Formula	Symmetry	Theory	Result
Mg2Zn3SeS4	Imm2, No. 44	ML-HSE06 hybrid DFT	electronic dielectric constant 4.65
Zn(AsF6)2	P-1, No. 2	ML-r2SCAN meta-GGA	electronic dielectric constant 2.14
La4Ti5Se3S24	P1, No. 1	ML-r2SCANh	electronic dielectric constant 6.75
Tl5LaS4	C2/m, No. 12	ML-HSEsol	electronic dielectric constant 8.2
Na3Li3Pa2Te4S4	P21/m, No. 11	ML-r2SCAN and r2SCAN+rVV10	electronic dielectric constant 6.88
Ga7AlTe12	P-1, No. 2	ML-HSE06 hybrid DFT	electronic dielectric constant 8.4
MgAl2Si3Sn2O12	Iba2, No. 45	ML-r2SCAN meta-GGA	high-frequency dielectric constant ε∞ (r2SCAN) 3.31
Mg4Nb6ON12	I-43m, No. 217	ML-HSE06 hybrid DFT	electronic dielectric constant 7.64
Ca2AlNbO6	Fm-3m, No. 225	ML-r2SCAN meta-GGA	high-frequency dielectric constant ε∞ (r2SCAN) 4.23
LiBaMgSiN3	C2/m, No. 12	ML-r2SCAN meta-GGA	high-frequency dielectric constant ε∞ (r2SCAN) 4.97
Lu3Nb3Ge2Te7O30	Cmcm, No. 63	ML-r2SCAN meta-GGA	electronic dielectric constant 4.63
Ga3GeAs4S4	Cm	ML-HSE06 hybrid DFT	electronic dielectric constant 7.68
Cs3NdMgCl8	P321, No. 150	ML-HSE06 hybrid DFT	electronic dielectric constant 2.64
Ba2MnNbO6	C2/c, No. 15	ML-HSE06 hybrid DFT	electronic dielectric constant 4.97
C14H11N3O5	P-1, No. 2	ML-r2SCAN meta-GGA	high-frequency dielectric constant ε∞ (r2SCAN) 3.20
CsSb2Cl7	P-1	ML-HSE06 hybrid DFT	electronic dielectric constant 3.42
Pb2O3	P21/c, No. 14	ML-r2SCAN meta-GGA	electronic dielectric constant 6.57
SrCaMnSe3	Cmcm, No. 63	ML-HSE06 hybrid DFT	electronic dielectric constant 5.20
GdPb2O5	Pbam, No. 55	ML-HSE06 hybrid DFT	electronic dielectric constant 5.23
GeS	P63/mmc, No. 194	ML-r2SCAN and r2SCAN+rVV10	electronic dielectric constant 10.0
(PH4)2NaCrF6	Fm-3m, No. 225	ML-HSE06 hybrid DFT	electronic dielectric constant 2.16
Y2HfSe3S2	R-3m	ML-HSE06+D3	electronic dielectric constant 6.48
BiSnAsO6	C2, No. 5	ML-HSE06 hybrid DFT	electronic dielectric constant 4.48
Sr2ZrO4	P21/c, No. 14	ML-HSE06 hybrid DFT	electronic dielectric constant 3.50
TiRuO4	P-421m, No. 113	ML-HSE06 hybrid DFT	electronic dielectric constant 8.1
La6SeO12	R-3, No. 148	ML-HSE06 hybrid DFT	electronic dielectric constant 3.98
RbNaSe	Pnma	ML-r2SCAN and r2SCAN+rVV10	electronic dielectric constant 3.70
KYMn2O6	Fm-3m	ML-HSE06, on the structure from r2SCAN+U	electronic dielectric constant 7.15
SrPd(SO3)2	C2/c	ML-HSE06 hybrid DFT	electronic dielectric constant 3.03
RuTa3O9	Cc	ML-r2SCAN+U and HSE06	electronic dielectric constant 5.48
Sr2CaCdO4	C2/c, No. 15	ML-r2SCAN meta-GGA	electronic dielectric constant 3.86
PbCu(SO4)(OH)2	P21/m	ML-r2SCAN+rVV10 and HSE06	electronic dielectric constant 3.26